Approximate values: calculated results with some random noise added.

What does approximate HSE06 hybrid DFT give for the impurity segregation energy (interface minus bulk In₀.₅Al₀.₅As) of Mn in place of Al or In at the interface of In0.5Al0.5As on InP(001) (1.43×10¹⁴ per cm²)? 0.12 eV.
Property: segregation energy relative to bulk silicon; system: Br_i at the Si/Si₀.₇₅Ge₀.₂₅(001) heterointerface (0.83 x 10^14 cm^-2) (remark: the alloy is an ordered stand-in); approximate r2SCAN meta-GGA value: about -0.1 eV.
Question: For an interfacial Sn_Ge or Sn_Si defect in the Si₀.₇₅Ge₀.₂₅/Si(001) heterostructure (1.69 x 10^14 cm^-2) (remark: the alloy is an ordered stand-in), what is the segregation energy relative to bulk silicon in approximate HSE06 hybrid DFT? Answer: -0.1 eV.
[approximate r2SCAN meta-GGA] The segregation energy relative to bulk silicon for an interfacial Zn_Ge or Zn_Si defect in the Si₀.₇₅Ge₀.₂₅/Si(110) heterostructure (1.19 x 10^14 cm^-2) (remark: the alloy is an ordered stand-in) is -0.3 eV.
[approximate HSE06 hybrid DFT] The impurity segregation energy (interface minus bulk In₀.₂₅Ga₀.₇₅N) for Cu as an interstitial at the interface of In0.25Ga0.75N on GaN(0001) (2.85×10¹⁴ per cm²) is 0.06 eV.
This section concerns interstitial Na at the Si₀.₅Ge₀.₅/Ge(001) interface (1.55 x 10^14 cm^-2) (remark: the alloy is an ordered stand-in), whose impurity segregation energy (interface minus bulk Si₀.₅Ge₀.₅) in approximate HSE06 hybrid DFT is 0.0 eV.
